ML-r2SCAN meta-GGA predicts that Mg solute in Ni at 750 K has a free energy of segregation to grain boundaries of -0.55 eV.
ML-r2SCAN meta-GGA gives Ti7Al2Co7 (No. 129) a shear modulus of 95 GPa.
ML-DFT (PBEsol) gives Pt6Ga2As (Fmmm) a phonon-limited resistivity at 300 K of 18.4 μΩ cm.
ML-r2SCAN and HSE06 predicts that Nb3O7F (No. 62) has a static dielectric constant of 36.7.
ML-r2SCAN meta-GGA predicts that YTiN2 (P1) has a shear modulus of 125 GPa.
ML-r2SCAN+rVV10 gives Be2B2H9F3 (No. 2) a predicted band gap of 6.99 eV.
ML-r2SCAN meta-GGA gives a neutral Sc vacancy in Ba2Sc3Ti6BiS16 (C2/m) (Sc-rich) a formation energy of 4.78 eV.
ML-r2SCAN meta-GGA gives Y6UO12(11-20) (No. 148) an ionization energy of 4.60 eV.
ML-r2SCAN, quasi-harmonic to first order predicts that Ni6Pb5 (No. 15) has a mean linear thermal expansion at 300 K by r2SCAN of 16.6 10⁻⁶/K.
ML-r2SCAN meta-GGA predicts that Ca/Cu site exchange in CaZrCu4Al2 (No. 187) (charge: 0) has an energy to exchange two nearby atoms of 2.70 eV.
ML-r2SCAN meta-GGA predicts that LiPt2(101) (No. 139) has a work function of 4.19 eV.
ML-r2SCAN+rVV10 predicts that InHfTe (No. 63) has a shear modulus of 36.7 GPa.
ML-r2SCAN+U gives CuNiGeO4 (No. 74) (remark: without LO-TO splitting) a highest zone-center phonon frequency of 719 cm-1.
ML-HSE06 hybrid DFT gives a vacant Ni site (VNi) in Pa3Ni3Sb4 (No. 220) (remark: further charges may be stable) a transition level above valence band (0/-1) of 0.28 eV.
ML-HSE06 hybrid DFT gives Sn-site vanadium in BaSnF6 (barium hexafluorostannate) (No. 148) (remark: further charges may be stable) a transition level above valence band (0/-1) of 5.36 eV.
ML-r2SCAN+rVV10 with HSE06 band edges gives Cmmm Nb5B6(010) on Fm-3m ScN(100) (remark: this method failed a lab check) an electron barrier of -0.04 eV.